Approximate values from a learned model (not calculations)

ML-r2SCAN meta-GGA gives YThSi₂ in Pmma a rms Fermi velocity of 3.76 ×10⁵ m/s.
ML-r2SCAN meta-GGA gives Ba₂ZrPd₃ in P4/mmm a rms Fermi velocity of 4.57 ×10⁵ m/s.
ML-r2SCAN meta-GGA predicts that LaMgIr₄ in F4̄3m has a rms Fermi velocity of 2.58 ×10⁵ m/s.
ML-r2SCAN meta-GGA predicts that Y2Au3Al4Sn in P2/m has a rms Fermi velocity of 7.00 ×10⁵ m/s.
ML-r2SCAN meta-GGA gives MgZn7Se2 in I4/mmm a rms Fermi velocity of 9.1 ×10⁵ m/s.
ML-r2SCAN meta-GGA gives In6RuGa3 in P21/m a rms Fermi velocity of 5.72 ×10⁵ m/s.
ML-r2SCAN meta-GGA gives CaRa6Al2 in P4/mmm a rms Fermi velocity of 2.79 ×10⁵ m/s.
ML-r2SCAN meta-GGA predicts that SrCa10Mg2 in Fmmm has a rms Fermi velocity of 4.04 ×10⁵ m/s.
ML-r2SCAN meta-GGA predicts that Pd5CrSb2 in I4/mcm has a rms Fermi velocity of 3.78 ×10⁵ m/s.
ML-r2SCAN meta-GGA gives DyPdSi in Pnma a rms Fermi velocity of 4.44 ×10⁵ m/s.
ML-r2SCAN meta-GGA gives YLa₈Mn₄ in I4/m a rms Fermi velocity of 2.00 ×10⁵ m/s.
ML-r2SCAN meta-GGA predicts that ScPd8As2 in Cm has a rms Fermi velocity of 4.08 ×10⁵ m/s.
ML-r2SCAN meta-GGA gives Zr₄AuAlN₂ in P6̄m2 a rms Fermi velocity of 4.24 ×10⁵ m/s.
ML-r2SCAN meta-GGA gives Ca₂RhPd₃As₄ in P4̄m2 a rms Fermi velocity of 4.36 ×10⁵ m/s.
ML-r2SCAN meta-GGA predicts that Ba₂Zn₄CuSb₃ in P4̄m2 has a rms Fermi velocity of 5.66 ×10⁵ m/s.
ML-r2SCAN meta-GGA predicts that Ba3La2Ga2 in C2/m has a rms Fermi velocity of 2.38 ×10⁵ m/s.
ML-r2SCAN meta-GGA predicts that BaMg₄Pb in Pmma has a rms Fermi velocity of 5.10 ×10⁵ m/s.
ML-r2SCAN meta-GGA predicts that SrMg2PdC in P4/mmm has a rms Fermi velocity of 5.76 ×10⁵ m/s.
ML-r2SCAN meta-GGA predicts that CaLa₄Sc₅ in P4/mmm has a rms Fermi velocity of 2.73 ×10⁵ m/s.
ML-r2SCAN meta-GGA predicts that FeLi₄ZnGa₂ in Imm2 has a rms Fermi velocity of 4.65 ×10⁵ m/s.
ML-r2SCAN meta-GGA gives PtTaO₄ in P2₁/c a rms Fermi velocity of 2.67 ×10⁵ m/s.
ML-r2SCAN meta-GGA predicts that V₁₂ReOs₃ in Pm3̄m has a rms Fermi velocity of 4.57 ×10⁵ m/s.
ML-r2SCAN meta-GGA gives WCr₄S₅ in P4/mmm a rms Fermi velocity of 3.41 ×10⁵ m/s.
ML-r2SCAN meta-GGA predicts that NiRuZn₂ in P4/n has a rms Fermi velocity of 3.68 ×10⁵ m/s.
ML-r2SCAN meta-GGA gives RhPdAl₂ in Fm3̄m a rms Fermi velocity of 6.97 ×10⁵ m/s.
ML-r2SCAN meta-GGA gives NiRu₄P₃ in P6₃mc a rms Fermi velocity of 4.07 ×10⁵ m/s.
ML-r2SCAN meta-GGA predicts that Mg₃PdAu₄ in P4/mmm has a rms Fermi velocity of 10.2 ×10⁵ m/s.
ML-r2SCAN meta-GGA predicts that Fe₁₄PdPt in P4/mmm has a rms Fermi velocity of 5.01 ×10⁵ m/s.
ML-r2SCAN meta-GGA predicts that Ba₄YbIr₂Ru in P6₃/mmc has a rms Fermi velocity of 2.72 ×10⁵ m/s.
ML-r2SCAN meta-GGA predicts that Hf₁₄Ti₃C₃N₁₃ in P4̄2m has a rms Fermi velocity of 6.38 ×10⁵ m/s.
ML-r2SCAN meta-GGA gives YbCuBi in P6₃/mmc a rms Fermi velocity of 3.82 ×10⁵ m/s.
ML-r2SCAN meta-GGA predicts that YZr₄Cr₇B₆ in R3̄m has a rms Fermi velocity of 2.09 ×10⁵ m/s.